Formula & Space group & Functional & Remark & Result \\
\hline
amorphous La0.8Al0.2O1.5 on monolayer MoS2 & - & ML-r2SCAN with hybrid band edges & a learned potential made the glass; this method failed a lab check & electron barrier 3.73 eV \\
CaRuTaO$_6$ & P4$_2$nm, no. 102 & ML-HSE06 & - & estimated band gap 2.17 eV \\